Predictions of a model fitted to DFT for possibly hypothetical materials (not simulated directly)

We ran ML-r2SCAN+U on CoCr3V6Te2O24 (P1) and found that its elastic constant (C33) is 112 GPa.
We ran ML-r2SCAN meta-GGA on TlV9Pt3O16 (P1) and found that its zero point energy is 65.4 meV/atom.
We ran ML-r2SCAN meta-GGA on In6Mg3As8 (P6_3/mcm) and found that its Young's modulus is 67 GPa.
When Ba5Nb3O12Cl (P6_3/m) (at T = 300 K) is calculated with ML-r2SCAN meta-GGA, the frequency below which heat is carried (90%) is 120 cm-1.
We ran ML-r2SCAN+rVV10 on Gd8SiSb3Te4 (R-3m) and found that its daylight through a 10 nm film is 46.2 %.
We ran ML-r2SCAN meta-GGA on Ga2SiSe (I-42d) and found that its electron polaron binding is 7 meV.
We ran ML-r2SCAN meta-GGA on B2TeS2 (C2) (at T = 300 K) and found that its frequency below which heat is carried (90%) is 152 cm-1.
When Sr3Mn2O6 (I4/mmm) (at 300 K) is calculated with ML-r2SCAN+U, the isochoric heat capacity is 2.56 MJ/(m³ K).